Estimates for ideal, clean interfaces

estimated r2SCAN+rVV10 predicts that P63/mmc Ti2InN(0001) on R-3 Ba2BiSbO6(10-11) (remark: this method failed a lab check: work of separation) has a W_sep of 3.45 J/m^2. estimated r2SCAN+rVV10 gives Ta2C(0001) grown on TiSi2(010) (Cmcm) a W_sep of 4.67 J/m^2. estimated r2SCAN+rVV10 predicts that In(001) grown on Pd3S(111) has a W_sep of 2.86 J/m^2. estimated r2SCAN+rVV10 predicts that P-3m1 TiTe2(0001) on Pm-3m LaSn3(111) has a W_sep of 0.75 J/m^2. estimated r2SCAN+rVV10 gives P21/c XeF4(10-2) on Imma NiFe2O4(100) [spinel (110)] a W_sep of 1.78 J/m^2. estimated r2SCAN+rVV10 predicts that LaCu2(0001) grown on TiSi2(001) (Fddd) has a W_sep of 3.11 J/m^2. estimated r2SCAN+rVV10 predicts that NaCl(110) grown on AlF3(10-14) has a W_sep of 0.72 J/m^2. estimated r2SCAN+rVV10 predicts that Ba2CaWO6(110) grown on tetragonal GeO2(100) has a W_sep of 0.87 J/m^2. estimated r2SCAN+rVV10 predicts that Ba(110) deposited on BiOCl(001) (matlockite structure) (remark: this method failed a lab check: a work of adhesion's change between two substrates) has a W_sep of 0.94 J/m^2. estimated r2SCAN+rVV10 gives Pm-3n Nb3Sn(100) on Fm-3m CeO2(110) (remark: this method failed a lab check: work of separation) a W_sep of 2.16 J/m^2. estimated r2SCAN+rVV10 predicts that HfSi(001) grown on YZn(111) has a W_sep of 2.59 J/m^2. estimated r2SCAN+rVV10 predicts that Sc2C(01-11) grown on Pt(100) has a W_sep of 4.64 J/m^2. estimated r2SCAN+rVV10 predicts that SmRh(110) grown on MgPd(100) has a W_sep of 2.73 J/m^2. estimated r2SCAN+rVV10 gives Ta(110) grown on Nd(0001) a W_sep of 3.01 J/m^2. estimated r2SCAN+rVV10 gives Cr3Si(110) grown on SnF3(110) (remark: this method failed a lab check: work of separation) a W_sep of 2.75 J/m^2. estimated r2SCAN+rVV10 predicts that P42/mnm IrO2(100) on P4/mmm FeNi(100) has a W_sep of 4.25 J/m^2. estimated r2SCAN+rVV10 predicts that I41md TaAs(001) on P42/nmc HfO2(001) (remark: this method failed a lab check: work of separation) has a W_sep of 1.33 J/m^2. estimated r2SCAN+rVV10 predicts that MoGe2(001) grown on V5Si3(110) has a W_sep of 4.2 J/m^2. estimated r2SCAN+rVV10 gives YMg(110) grown on SnO2(100) (remark: this method failed a lab check: work of separation) a W_sep of 4.92 J/m^2. estimated r2SCAN+rVV10 gives TiC(100) grown on CuSe2(010) a W_sep of 0.79 J/m^2. estimated r2SCAN+rVV10 gives PrCd(111) grown on RbCl(110) (remark: this method failed a lab check: work of separation) a W_sep of 0.48 J/m^2. estimated r2SCAN+rVV10 gives Re(10-10) grown on La4O4Se3(100) (remark: this method failed a lab check: work of separation) a W_sep of 1.3 J/m^2. estimated r2SCAN+rVV10 gives ScS(100) grown on SrHfO3(101) (remark: this method failed a lab check: work of separation) a W_sep of 0.95 J/m^2. estimated r2SCAN+rVV10 predicts that Pnma Ni3B(001) on Cmcm YGe(001) has a W_sep of 3.46 J/m^2.